Machine-learning estimates, not calculations

cubic Ta(110)/hexagonal BeO(11-20) interface
functional: estimated r2SCAN+rVV10
remark: this method failed a lab check: work of separation
work of interfacial separation: 1.31 J m⁻²

hexagonal Hf5Al3N(10-10)/hexagonal Zr3Al3C5(0001) interface
functional: estimated r2SCAN+rVV10
work of interfacial separation: 2.58 J m⁻²

cubic InAs(110)/cubic Mg2GeO4(110) interface
functional: estimated r2SCAN+rVV10
work of interfacial separation: 1.47 J m⁻²

cubic Pd3Sn(110)/tetragonal Nb4O5(100) interface
functional: estimated r2SCAN+rVV10
work of interfacial separation: 3.31 J m⁻²